Properties predicted by machine learning for real and hypothetical materials (not simulated directly)

ReFe4V2NbTi5 [#157] | ML-r²SCAN | interband contribution to ε2 at 5 eV: 11.0
LiTbSn [P63mc] | ML-r²SCAN | interband contribution to ε2 at 5 eV: 9.0
AlB2-type yttrium disilicide | ML-r²SCAN | interband contribution to ε2 at 5 eV: 8.5
Yb2PtCo [P21/m] | ML-r²SCAN | interband contribution to ε2 at 5 eV: 5.47